Surrogate-model predictions

According to ML-HSE06 hybrid DFT, an Y–Fe defect pair (Y_Zr–Fe_i) in monoclinic ZrO2 (P2_1/c) has an E_bind (positive if bound) for Y_Zr^1- + Fe_i^1- → (Y_Zr–Fe_i)^2- of 0.08 eV.
At the ML-estimated HSE06 hybrid DFT level, a Mg–S defect pair (MgGa–SO) in monoclinic InGaZnO4 (P2/m) (compositionally ordered alloy) shows an E_bind (positive if bound) for Mg_Ga^1+ + S_O^4+ → (Mg_Ga–S_O)^5+ of 2.89 eV.